Estimates for ideal, clean interfaces

{"formula": "LaPt₂(110) (Fd3̄m) grown on TmTl(100) (Pm3̄m)", "xc": "ML-estimated r2SCAN+rVV10", "ideal work of separation (W_sep) [J m⁻²]": 3.25}
{"formula": "SrSi₆N₈(010) (Imm2) grown on KLaTe₂(0001) (R3̄m)", "xc": "ML-estimated r2SCAN+rVV10", "ideal work of separation (W_sep) [J m⁻²]": 0.35}
{"formula": "LaRu₂(110) (Fd3̄m) grown on BaPd(010) (Cmcm)", "xc": "ML-estimated r2SCAN+rVV10", "ideal work of separation (W_sep) [J m⁻²]": 1.75}
{"formula": "SrMg(111) (Pm3̄m) grown on scandium oxysulfide (0001) (P6₃/mmc)", "xc": "ML-estimated r2SCAN+rVV10", "remark": "this method failed a lab check: work of separation", "ideal work of separation (W_sep) [J m⁻²]": 0.91}
{"formula": "Ta₆S(101̄) (C2/c) grown on HoHg(110) (Pm3̄m)", "xc": "ML-estimated r2SCAN+rVV10", "ideal work of separation (W_sep) [J m⁻²]": 2.71}
{"formula": "tantalum(110) on a niobium monoboride (111) (CrB structure) substrate", "xc": "ML-estimated r2SCAN+rVV10", "remark": "this method has passed no lab check, and failed one on pairs that react", "separation work [J m⁻²]": 5.05}
{"formula": "tantalum digermanide (101̄0) (P6₂22) grown on thorium mononitride (100) (Fm3̄m)", "xc": "ML-estimated r2SCAN+rVV10", "ideal work of separation (W_sep) [J m⁻²]": 2.37}
{"formula": "silver sulfate (001) (Fddd) grown on magnesium bromide (0001) (P3̄m1)", "xc": "ML-estimated r2SCAN+rVV10", "ideal work of separation (W_sep) [J m⁻²]": 0.27}